Estimated by a model fitted to DFT

cubic BP(110) on top of hexagonal MoSe2(0001) | ML-predicted r2SCAN+rVV10 | work of separation 0.3 J/m2
matlockite-structured LaOCl(001)/Au(001) interface | ML-predicted r2SCAN+rVV10 (remark: this method failed a lab check: a work of adhesion's change between two substrates) | work of separation 0.5 J/m2
rhombohedral Tl2O(0001) on top of cubic MgO(100) | ML-predicted r2SCAN+rVV10 | work of separation 0.5 J/m2
tetragonal TiH2(101) on top of orthorhombic LaRh(111) | ML-predicted r2SCAN+rVV10 | work of separation 1.8 J/m2
orthorhombic perovskite-structured YAlO3(010)/Ni(111) interface | ML-predicted r2SCAN+rVV10 (remark: this method failed a lab check: a work of adhesion's change between two substrates) | work of separation 2.1 J/m2
cubic YRh2(110) on top of tetragonal HgCdTe2(100) [zincblende (110)] | ML-predicted r2SCAN+rVV10 (remark: this method failed a lab check: work of separation) | work of separation 2 J/m2
rhombohedral Bi4Se3(0001) on top of orthorhombic ZrGe2(021) | ML-predicted r2SCAN+rVV10 | work of separation 0.7 J/m2
cubic Pd(100) on top of cubic Na2Se(111) | ML-predicted r2SCAN+rVV10 (remark: this method failed a lab check: work of separation) | work of separation 0.9 J/m2
orthorhombic SrHfO3(010) on top of tetragonal AgIn5Se8(001) | ML-predicted r2SCAN+rVV10 | work of separation 0.7 J/m2
cubic Au(111) on top of tetragonal NbPd3(001) | ML-predicted r2SCAN+rVV10 | work of separation 3.4 J/m2
Pm-3m CoGa(110) on P4132 Mo3Al2C(110) | ML-predicted r2SCAN+rVV10 | work of separation 3.5 J/m2
P63/mmc Re(10-11) on P21/c MoO2(10-1) | ML-predicted r2SCAN+rVV10 | work of separation 3.6 J/m2
cubic CoGa(110) on top of cubic VFeSb(100) | ML-predicted r2SCAN+rVV10 (remark: this method failed a lab check: work of separation) | work of separation 2.4 J/m2
cubic Rh(100) on top of tetragonal Ta4N5(100) | ML-predicted r2SCAN+rVV10 | work of separation 4 J/m2
orthorhombic Pd2B(101) on top of cubic HgF2(110) | ML-predicted r2SCAN+rVV10 (remark: this method failed a lab check: work of separation) | work of separation 1.1 J/m2
cubic VN(100) on top of rhombohedral PtCoO2(11-20) | ML-predicted r2SCAN+rVV10 | work of separation 2.4 J/m2
cubic PdCu3(100) on top of cubic Nb(100) | ML-predicted r2SCAN+rVV10 | work of separation 3.8 J/m2
cubic HfW2(100) on top of tetragonal IrO2(100) | ML-predicted r2SCAN+rVV10 | work of separation 6.1 J/m2
P63/mmc Ti2GaC(0001) on Cmcm InI(010) | ML-predicted r2SCAN+rVV10 (remark: this method failed a lab check: work of separation) | work of separation 1.9 J/m2
orthorhombic RuAl2(001) on top of InSe(0001) (P63/mmc) | ML-predicted r2SCAN+rVV10 | work of separation 0.6 J/m2
Ce(001) on KMgF3(110) (cubic perovskite structure) | ML-predicted r2SCAN+rVV10 (remark: this method failed a lab check: a work of adhesion's change between two substrates) | work of separation 0.9 J/m2
Fm-3m TaN(100) on R-3 Ba2BiSbO6(01-12) | ML-predicted r2SCAN+rVV10 (remark: this method failed a lab check: work of separation) | work of separation 1.1 J/m2
R-3m AgScO2(0001) on I41/a SrWO4(101) | ML-predicted r2SCAN+rVV10 | work of separation 1.1 J/m2
trigonal MgBe2N2(0001) on top of HfO2(010) (Pbca) | ML-predicted r2SCAN+rVV10 | work of separation 1.5 J/m2